Estimates, from a fitted model

# ML-estimated bandgap [electron-volts]; ML-estimated elastic modulus E [gigapascals]; ML-estimated heat of formation [eV/atom]; ML-estimated thermal conductivity [W/(m K)]; ML-estimated melting point [K]
KScTe2 (space group R-3m): 1.7 49.3 -1.44 2.0 1457
Ca2GeSe4: 2.1 46.5 -1.41 1.5 1312
Sr1.84Ca0.16GaNbO6 (space group I4/m): 3.8 174 -3.05 3.3 2052
VCu2Br4 (vanadium copper bromide) (space group I-42m): 1.7 27.3 -0.76 1.3 716
Cs3RbSe2: 3.1 15.1 -1.32 0.67 914
Rb2NaAuCl6 (rubidium sodium gold chloride): 1.9 21.5 -1.48 0.74 678
Sr2GeSe2S2: 2.6 49.2 -1.58 1.1 1357
GeS0.8Se1.2: 2.5 29.0 -0.38 3.0 900
SmCa3(OH)6Cl3: 6.0 63 -2.29 1.7 1033
Mn4Ir0.2Ta1.8O9 (manganese iridium tantalum oxide): 3.1 148 -2.47 3.3 1822
BaSr2As2O8: 5.3 103 -2.64 2.1 1790
HoDyO3 (holmium dysprosium oxide): 5.6 194 -3.89 2.7 2526
TbZn2Sn2Sb5 (terbium zinc tin antimonide): 0.20 69 -0.34 4.1 917
O0.7S0.3: 4.1 13.7 -1.18 2.7 222
K(SiSe2)2: 2.7 23.3 -0.84 1.3 858
Pb0.95Sr0.05Se (lead strontium selenide): 0.30 67 -0.56 1.4 1342